Estimated by a model fitted to DFT

## orthorhombic barium magnesium fluoride (010) on top of tetragonal lanthanum copper oxysulfide (102)
estimated r2SCAN+rVV10 results
work of separation: 0.76 J/m²

## orthorhombic divanadium carbide (110) on top of tetragonal pentatantalum trisilicide (110)
estimated r2SCAN+rVV10 results
work of separation: 5.16 J/m²

## monoclinic zinc metasilicate (100) on top of hexagonal tungsten disulfide (0001)
estimated r2SCAN+rVV10 results
work of separation: 0.41 J/m²

## cubic Ba3SnO (100) on top of orthorhombic calcium stannate (010)
estimated r2SCAN+rVV10 results
remark: this method failed a lab check: work of separation
work of separation: 2.59 J/m²